MnTaMoO6 (space group #102) was studied in ML-r2SCAN+U and HSE06, where its high-frequency dielectric constant ε∞ equals 6.1.